An Y-on-Sr substitution in Sr₂CuO₂Br [No. 166] (in the growth that favours it most) was studied in ML-r²SCAN with HSE06 band edges (remark: further charges may be stable), where its formation energy with the Fermi level at midgap equals 1.56 eV.

Pd₆Ag₂S [No. 225] was studied in ML-HSE06, where its ΔH_f equals -0.17 eV/atom.

Au(111) deposited on Li₃PO₄(110) (lithiophosphate structure) was studied in ML-r²SCAN+rVV10 with HSE06 band edges, where its E_c − E_F at the interface equals 5.44 eV.

Interstitial H in LiInMo3O8 [P3m1] (in the growth that favours it most) was studied in ML-r²SCAN with HSE06 band edges (remark: further charges may be stable), where its formation energy with the Fermi level at midgap equals 0.90 eV.

Within ML-r2SCAN, K2NaPuO5 [Immm] is found to have a conduction-band effective mass of 4.8 mₑ.

the ZrO₂–RePb interface was studied in ML-r2SCAN (remark: a learned potential made the glass), where its rigid work of separation equals 0.24 J/m².

the ML Bi₂Te₃/ZrTe₂ interface was studied in ML-r²SCAN+rVV10, where its unrelaxed W_sep equals 0.25 J/m².

Within ML-r²SCAN+rVV10, K₂O(110) [Fm3̄m] with a MnF₂(100) [P4₂/mnm] overlayer, lattice match 2 (remark: this method failed a lab check) is found to have a work of separation W_sep of 1.11 J/m².

W₃Te₂Se₄ [No. 15] was studied in ML-r2SCAN, where its effective mass of a hole (m*_h) equals 0.89 mₑ.

TaSi₂NiGeMo [No. 123] was studied in ML-r2SCAN, where its G-modulus equals 120 GPa.

Within ML-HSE06, Rb2Si2S5 [C2/c] is found to have an estimated bandgap of 4.32 eV.

EuMn₄Pd₂C [No. 156] was studied in ML-PBEsol, where its electron-phonon resistivity at 300 K equals 86 μΩ·cm.